Neither calculated nor measured, every value below is a machine-learned model's estimate of what the named method would find. Some random noise has been added.

We consider a single B interstitial at the Ge(110) face beneath a layer of YIn (relaxed from COD 1539397) (remark: an idealized interface), for which the ML-r2SCAN interface segregation energy is about -2.67 eV.
For Na(110) on bixbyite-type Sc2O3(110) with F impurities at 1.1e15 cm⁻² trapped beneath the film (remark: not checked against measurements), the ML-r2SCAN relaxed work of separation (impurity left on the energetically preferred surface) is 1.2 J/m².
Property: binding energy (separated minus paired, all defects neutral); system: a defect pair in SiGe, ordered as zinc blende (the real alloy is random) with the Ge monovacancy next to Hf at an interstitial site; ML-HSE06 value: 2.5 eV.
Entry for one Pd atom in an interstitial position at the PtGe2 (CaCl2 type)/Si(110) interface (remark: an idealized interface): ML-r2SCAN segregation energy (dopant energy at the best interface site minus that inside the semiconductor) = -1.2 eV.
In this work, the binding energy of the added interstitial for one S atom in an interstitial position added to the C4V cluster in Si (Fd-3m) (remark: all defects neutral) at the ML-HSE06 level is 2.81 eV.
As for a complex of a single Ga atom replacing Ge and Ti occupying one Ge site at nearest-neighbour separation in Ge (remark: all defects neutral), the pairwise binding energy with ML-HSE06 comes out at 0.22 eV.
System: a substitutional vanadium atom with interstitial Ti as its nearest neighbour in Si; functional: ML-HSE06; binding energy (neutral pair relative to its separate neutral parts, positive if bound): 1.77 eV.
For a system consisting of the Ru(0001)/C-ended WC(0001) (tungsten carbide structure) boundary decorated with 2.7 atoms of Mg per square nanometre (remark: this method has passed no lab check, and failed one on pairs that react), the ML-r2SCAN+rVV10 separation energy per unit area (after relaxation, impurity kept on the side that minimizes the energy) is 3.5 J/m2.
Property: bulk-to-interface segregation energy; system: the Au interstitial at the junction of Ti2N and Ge(111) (remark: an idealized interface); ML-r2SCAN value: about -1.5 eV.
Density functional theory with ML-r2SCAN+rVV10 puts the work of separation after relaxation for an overlayer of Pd(111) on wurtzite-type BeO(10-10) with B at an areal density of 11.4 nm^-2 at the buried interface (remark: this method failed a lab check: a work of adhesion's change between two substrates) at 0.7 J/m2.
ML-HSE06 predicts the binding energy (energy released when two neutral defects form a neutral pair) for Cr substituting for Ti directly beside the O monovacancy in anatase TiO2 to be 2.22 eV.
The short answer is that the ML-HSE06 defect-pair binding energy for CeO2 containing an interstitial vanadium atom and the Ta-on-Ce substitution as nearest neighbours (remark: all defects neutral) is 1.7 eV.
